ML-r2SCAN predicts that LaY$_9$Sc$_2$Te$_8$S$_4$ in Pm$\bar{3}$m has an enthalpy of formation of -1.76 eV atom⁻¹.
ML-r2SCAN predicts that SrNi$_3$As$_7$ in Imm2 has an enthalpy of formation of -0.37 eV atom⁻¹.
ML-r2SCAN+rVV10 predicts that 1L MoTe$_2$ in contact with Mo(110) has an unrelaxed work of adhesion of 1.59 J/m2.
ML-r2SCAN predicts that amorphous 51SiO$_2$·35SrO·14MgO (remark: a learned potential made the glass) has a predicted E$_g$ including tail states of 4.31 eV.
ML-r2SCAN+rVV10 predicts that 2L-SnTe$_2$ (remark: this method failed a lab check) has a separation work of 0.323 J/m2.
ML-r2SCAN predicts that a neutral Se vacancy in Tl$_2$CaSe$_2$ in P$\bar{3}$m1 (Se-rich growth conditions) has an E$_{form}$ of 3.40 eV.
ML-r2SCAN+U gives Mo$_2$ScInO$_6$ in R3 (T = 300 K) a monoisotopic lattice thermal conductivity of 13.5 W m⁻¹ K⁻¹.
ML-r2SCAN gives Ca$_3$Ag$_6$In$_5$ in Immm an enthalpy of formation of -0.31 eV atom⁻¹.
ML-HSE06 predicts that an Al vacancy in Ag$_2$Al$_2$Te$_3$Se in C2 (remark: further charges may be stable) has an ε(0/-1) − E$_v$ of 0.52 eV.
ML-r2SCAN predicts that LaTaCuSi in I4$_1$/amd has an enthalpy of formation of -0.40 eV atom⁻¹.
ML-r2SCAN gives Ag2F in P-3m1 an intrinsic resistivity at 300 K of 13.1 μΩ cm.
ML-r2SCAN+rVV10 predicts that Mn$_3$Ga(001) (I4/mmm)/Sr$_2$ZnN$_2$(001) (I4/mmm) (remark: this method failed a lab check) has an interface separation energy of 1.29 J/m2.